Estimated by a model fitted to DFT

1. P4/mmm MnIr(112) on Ia-3 Dy2O3(110): surrogate r2SCAN+rVV10 (remark: this method failed a lab check: work of separation) interfacial work of separation 2.4 J m⁻²
2. tetragonal molybdenum disilicide (001) on top of orthorhombic bismuth metasilicate (110): surrogate r2SCAN+rVV10 (remark: this method failed a lab check: work of separation) interfacial work of separation 1.48 J m⁻²
3. Fdd2 Sr3As4(110) on I4/mmm Ba3In2O6(001): surrogate r2SCAN+rVV10 interfacial work of separation 0.77 J m⁻²
4. rhombohedral antimony(0001) on top of rhombohedral bismuth telluride (0001): surrogate r2SCAN+rVV10 (remark: this method failed a lab check: work of separation) interfacial work of separation 0.39 J m⁻²
5. hexagonal nickel nitride (10-11) on top of hexagonal magnesium telluride (10-10): surrogate r2SCAN+rVV10 (remark: this method failed a lab check: work of separation) interfacial work of separation 1.87 J m⁻²
6. hexagonal strontium(10-10) on top of D8m pentavanadium trisilicide (110): surrogate r2SCAN+rVV10 interfacial work of separation 2.14 J m⁻²
7. P6/mmm ThNi2(10-11) on P-3m1 PtTe2(0001): surrogate r2SCAN+rVV10 interfacial work of separation 1.68 J m⁻²
8. cubic YZn(110) on top of orthorhombic molybdenum diphosphide (010): surrogate r2SCAN+rVV10 interfacial work of separation 2.43 J m⁻²
9. cubic Co2MnSi(111) on top of tetragonal titanium aluminide (110): surrogate r2SCAN+rVV10 interfacial work of separation 4.13 J m⁻²
10. Fm-3m Ca(111) on Pnma IrGe(001): surrogate r2SCAN+rVV10 interfacial work of separation 2.62 J m⁻²
11. Pm-3m NiAl(110) on Pm-3m BaNbO3(110): surrogate r2SCAN+rVV10 interfacial work of separation 1.52 J m⁻²
12. CsCl-type PrCd(111) on top of β′-NbRu(101): surrogate r2SCAN+rVV10 interfacial work of separation 2.79 J m⁻²
13. hexagonal magnesium diboride (10-10) on top of trigonal hafnium ditelluride (0001): surrogate r2SCAN+rVV10 interfacial work of separation 0.96 J m⁻²
14. tetragonal titanium diantimonide (101) on top of α-Pt2Si(101): surrogate r2SCAN+rVV10 interfacial work of separation 2.14 J m⁻²
15. orthorhombic Pt2Ge3(100) on top of cubic niobium nitride (100): surrogate r2SCAN+rVV10 interfacial work of separation 2.08 J m⁻²
16. Ni(001) on LaScO3(100) (orthorhombic perovskite structure): surrogate r2SCAN+rVV10 (remark: this method failed a lab check: a work of adhesion's change between two substrates) interfacial work of separation 1.79 J m⁻²
17. tetragonal VNi3(112) on top of B2 VTc(111): surrogate r2SCAN+rVV10 interfacial work of separation 4.45 J m⁻²
18. bcc vanadium(100) on top of hexagonal tantalum diboride (0001): surrogate r2SCAN+rVV10 interfacial work of separation 6.05 J m⁻²
19. rhombohedral MgPdF6(01-12) on top of hexagonal gallium nitride (10-10): surrogate r2SCAN+rVV10 interfacial work of separation 1.22 J m⁻²
20. Pm-3m YPt3(110) on R-3 Pd20Te7(01-12): surrogate r2SCAN+rVV10 interfacial work of separation 3.16 J m⁻²
21. orthorhombic V3B4(110) on top of monoclinic Ta2Se3(10-1): surrogate r2SCAN+rVV10 interfacial work of separation 1.16 J m⁻²
22. cubic ScPt(111) on top of hexagonal Sc5Si3(0001): surrogate r2SCAN+rVV10 interfacial work of separation 3.57 J m⁻²
23. cubic cobalt aluminide (110) on top of hexagonal scandium monotelluride (10-13): surrogate r2SCAN+rVV10 interfacial work of separation 2.36 J m⁻²
24. fcc cobalt(111) on top of tetragonal titanium trialuminide (001): surrogate r2SCAN+rVV10 interfacial work of separation 4.17 J m⁻²
25. cubic yttrium dihydride (111) on top of zircon-type gadolinium vanadate (100): surrogate r2SCAN+rVV10 (remark: this method failed a lab check: work of separation) interfacial work of separation 1.38 J m⁻²
26. Si-terminated pentamolybdenum trisilicide (110) with an aluminum(111) overlayer: surrogate r2SCAN+rVV10 (remark: this method has passed no lab check, and failed one on pairs that react) interfacial work of separation 2.14 J m⁻²
27. fcc lead(100) on top of tetragonal barium peroxide (001): surrogate r2SCAN+rVV10 (remark: this method failed a lab check: work of separation) interfacial work of separation 0.47 J m⁻²
28. half-Heusler YNiSb(110) on top of tetragonal copper indium sulfide (110): surrogate r2SCAN+rVV10 interfacial work of separation 1.47 J m⁻²
29. Fd-3m YRh2(110) on C2/c Ta6S(10-1): surrogate r2SCAN+rVV10 interfacial work of separation 4.43 J m⁻²
30. orthorhombic diniobium carbide (100) on top of cubic beryllium selenide (100): surrogate r2SCAN+rVV10 (remark: this method failed a lab check: work of separation) interfacial work of separation 2.68 J m⁻²
31. hexagonal iron monostannide (0001) on top of tetragonal tin(110): surrogate r2SCAN+rVV10 interfacial work of separation 2.29 J m⁻²
32. orthorhombic niobium monoboride (001) on top of trigonal tin disulfide (0001): surrogate r2SCAN+rVV10 (remark: this method failed a lab check: work of separation) interfacial work of separation 2.44 J m⁻²